Estimates for ideal, clean interfaces

| crystal | functional | remark | work of separation [J/m²] |
|---|---|---|---|
| MgPSe3(0001) [R-3] on CsICl2(01-12) [R-3m] | estimated r2SCAN+rVV10 | - | 0.2 |
| TiSi2(010) [Cmcm] on CdS(11-20) [P63mc] | estimated r2SCAN+rVV10 | this method failed a lab check: work of separation | 1.5 |
| IrF3(10-11) [R-3c] on Ga2O3(10-11) [R-3c] | estimated r2SCAN+rVV10 | - | 1.4 |
| Zr5Si3(10-10) [P63/mcm] on TiSi2(010) [Cmcm] | estimated r2SCAN+rVV10 | - | 3.9 |
| Pt3Ge(101) [I4/mcm] on Ti2GaN(0001) [P63/mmc] | estimated r2SCAN+rVV10 | - | 5.2 |
| Ti3AlN(100) [Pm-3m] on GaAs(100) [F-43m] | estimated r2SCAN+rVV10 | this method failed a lab check: work of separation | 2.9 |
| Al(111) [Fm-3m] on ZrCoBi(110) [F-43m] | estimated r2SCAN+rVV10 | this method failed a lab check: work of separation | 2.1 |
| Ru(0001) on Li2O(111) (antifluorite structure) | estimated r2SCAN+rVV10 | this method failed a lab check: a work of adhesion's change between two substrates | 0.8 |